Estimated by a model fitted to DFT

cubic Au(100) grown on cubic IrAs3(100) by ML-estimated r²SCAN+rVV10 (remark: this method failed a lab check: work of separation) -> ideal work of separation 1.81 J m-2